Machine-learning estimates.

## PtSbTe$_4$ [#29]
ML-r²SCAN+rVV10 results
heat of formation: -0.22 eV atom⁻¹

## BHfNiZn [#216]
ML-r²SCAN results
heat of formation: -0.43 eV atom⁻¹

## manganese diselenide (MnSe$_2$) [#205]
ML-r²SCAN+rVV10 results
remark: without LO-TO splitting
highest-frequency Γ mode without LO–TO splitting: 261 cm⁻¹

## CuAl (001) on Sm$_2$O$_2$S (01$\bar{1}$1)
ML-r²SCAN+rVV10 with HSE06 band edges results
remark: this method failed a lab check; 4f levels left out
Schottky barrier Φ$_n$: 1.03 eV

## AuPt$_6$W [#123], (111) surface
ML-r²SCAN results
workfunction: 5.12 eV

## NbAs (001) on BeO$_2$H$_2$ (101)
ML-r²SCAN+rVV10 with HSE06 band edges results
remark: this method failed a lab check
Schottky barrier Φ$_n$: 2.01 eV

## BiNpLu$_3$O$_9$ [#123], Bi–Lu antisite pair, charge: 0
ML-r²SCAN results
antisite pair formation energy (nearby sites): 0.49 eV

## amorphous Zr33Si33Hf26Ba8 oxynitride with 29% N
ML-r²SCAN with HSE06's shift results
remark: a learned potential made the glass; this method failed a lab check
predicted optical band gap E$_g$ from the Tauc plot: 3.82 eV